Estimates from a network trained on simulations for possibly hypothetical materials:

Q: What does ML-r²SCAN+rVV10 give for Ag2SnTe2S [Cmc21]?
A: The predicted smallest direct gap including spin–orbit coupling (SOC) is 0.17 eV.

Task: estimate the ML-r²SCAN+U result for ZnVSi2O6 [C2/c].
Answer: predicted a_V (lowest direct gap) 1.07 eV

Task: estimate the ML-r2SCAN meta-GGA result for La2AgZr3Cr4 [P-4m2].
Answer: plasmonic figure of merit −ε′/ε″ at 633 nm 0.11

Task: estimate the ML-r2SCAN meta-GGA result for BaCaLa2Cu [Pbcm].
Answer: optical reflectivity R at 550 nm 60.2 %